TiTl2SiHg2O7 (P21/c)
functional: ML-r²SCAN+U
estimated band gap: 2.20 eV

RbYO2 (R-3m)
functional: ML-DFT-r2SCAN
estimated band gap: 4.18 eV

ThCu₂As₂ (No. 164)
functional: ML-r²SCANh
estimated band gap: 0.63 eV

MgCrPt₆ (No. 123)
functional: ML-DFT-r2SCAN
estimated band gap: 0.00 eV

Mg₂Be₈Ga₃Fe₁₃Cu₂ (No. 160)
functional: ML-DFT-r2SCAN
estimated band gap: 0.00 eV

HfGeIrO₆ (No. 185)
functional: ML-r²SCAN+U+rVV10
estimated band gap: 0.19 eV

LaMgAg (No. 189)
functional: ML-DFT-r2SCAN
estimated band gap: 0.00 eV

S₁₂H₁₄BrVO₂ (No. 2)
functional: ML-r²SCAN+rVV10
estimated band gap: 1.19 eV